Crystal & Space group & System & Theory & Remark & Result \\
\hline
La4SbSe2S & Imma & - & ML-r²SCAN+rVV10 & - & intraband plasma frequency 3.37 eV \\
BaCd(BO₃)F & P-6 & Au_Cd center & ML-HSE06 & further charges may be stable & ε(0/-1) − E_v 2.25 eV \\
a-Si₀.₈Nd₀.₂O₁.₉/GaN interface & - & - & ML-r²SCAN with hybrid band edges & a learned potential made the glass; this method failed a lab check; 4f levels left out & ΔE_c (Si₀.₈Nd₀.₂O₁.₉ relative to GaN) 3.48 eV \\
CePb₂S₄O₂ & P-31m & - & ML-evGW0 & - & predicted E_gap 1.66 eV \\
KLaCdCl₆ & P-31c & - & ML-r²SCAN+rVV10 & - & effective hole mass 12.9 m0 \\
Bi₂O₂(SO₄) & C2/c & Mgᵢ center & an ML model of the study of a defect (r²SCAN, against HSE06's band edges) & further charges may be stable & defect formation enthalpy at mid-gap E_F under the growth conditions most favourable to the defect 2.82 eV \\
orthorhombic Ba₂ZnSb₂(010)/cubic AlAs(110) heterojunction & - & - & ML-r²SCAN+rVV10 with HSE06 band edges & - & barrier height for holes going from Ba₂ZnSb₂ to AlAs 1.07 eV \\
Re₃Na₃As₄ & P6₁ & - & ML-r2SCAN & - & ΔE_f -0.28 eV/atom \\
Zr₅Cu₄Al & P4/mmm & - & ML-r2SCAN & - & G 35.6 GPa \\
amorphous Al–Ta–Si–O (25.5 at.% Al, 6.6 at.% Ta, 4.4 at.% Si and 63.5 at.% O) & - & - & an ML model of a learned potential & - & mass density 3.97 g/cm^3 \\
W & - & yttrium dissolved at low concentration & ML-r2SCAN & - & heat of solution with respect to the pure elemental solute 2.49 eV \\
fcc Au(111) on a half-Heusler ZrCoBi(110) substrate & - & - & ML-r²SCAN+rVV10 with HSE06 band edges & this method failed a lab check & n-SBH 0.59 eV \\
Rb3YSi2O7 & P63/mmc & - & ML-r2SCAN & - & effective hole mass 2.52 m0 \\
Be₆Al₂B₃N₉ & R3m & - & ML-r²SCAN, quasi-harmonic to first order & - & r²SCAN orientation-averaged coefficient of linear thermal expansion at 300 K 4.0 ×10⁻⁶ K⁻¹ \\
bilayer HfNBr & - & - & ML-r²SCAN+rVV10 & this method failed a lab check & separation energy per unit area 0.254 J m-2 \\
Sc3RuC4 on CdTe(001) & - & - & ML-r2SCAN & - & interfacial energy per unit area (γ_int) -0.28 J m-2 \\
Mg₆GaBi₃ & Pbam & V_Mg× center, Mg-rich & ML-r²SCAN+rVV10 & - & defect formation energy 0.37 eV \\
BaSrTaN₃ & Cmcm & - & ML-r2SCAN & - & effective hole mass 1.00 m0 \\
LiInRuO4 & Pnma & (010) surface & ML-r2SCAN & - & ionization potential 4.88 eV \\
wurtzite-stannite Cu₂ZnSiSe₄ & - & Sb_Se center & ML-r²SCAN with HSE06 band edges & further charges may be stable & ε(0/-1) − E_v 0.73 eV \\
film of InC on a-HfO₂ & - & - & ML-r2SCAN & a learned potential made the glass & work of adhesion W_ad for rigid separation 0.92 J m-2 \\
Mg₂SnCl₆ & R3m & - & ML-r²SCAN+rVV10 & - & B_0 21.1 GPa \\
CdC10N2H8Cl2 & Cmmm & - & ML-r²SCAN+rVV10 & - & ΔE_f -0.18 eV/atom \\
Mg₅Pd₆Al₄Si₁₆ & F-43m & (511) slab & ML-r2SCAN & - & surface energy per unit area 1.08 J m-2 \\
junction between NaTaO₃ and Ag₀.₅K₀.₅NbO₃, (001) orientation, at the in-plane lattice constant of LaScO₃ & - & - & an ML model of a dielectric-dependent hybrid + SOC & this method failed a lab check & barrier height for holes going from NaTaO₃ to K₀.₅Ag₀.₅NbO₃ -0.39 eV \\
PtSe₂ monolayer/VTe₂ interface & - & - & ML-r²SCAN+rVV10 with HSE06 band edges & this method failed a lab check & n-SBH 0.81 eV \\
AgYSe₂ & R-3m & (10-14) slab & ML-r2SCAN & - & surface energy per unit area 0.37 J m-2 \\
SbAs3Se6 & P21/m & As and Sb on each other's sites, charge: 0 & ML-r²SCAN+rVV10 & - & formation energy of a pair of neighbouring anti-site defects 0.00 eV \\
Hg0.6875Zn0.1875Cd0.125Te/Zn0.1875Cd0.25Mg0.5625Te on CdTe(110) & - & - & ML-HSE06 + SOC & this method failed a lab check & barrier height for electrons going from Hg₀.₆₈₇₅Zn₀.₁₈₇₅Cd₀.₁₂₅Te to Zn₀.₁₈₇₅Cd₀.₂₅Mg₀.₅₆₂₅Te 1.30 eV \\
Mn₇Fe₂Zn₃Pd₆ & P4/mmm & - & ML-r2SCAN & - & B_0 127 GPa \\
HfVFe₄ & F-43m & (110) slab & ML-r2SCAN & - & work function 4.13 eV \\
film of Sc₃V on a-HfO₂ & - & - & ML-r2SCAN & a learned potential made the glass; this method failed a lab check & eWF 3.35 eV \\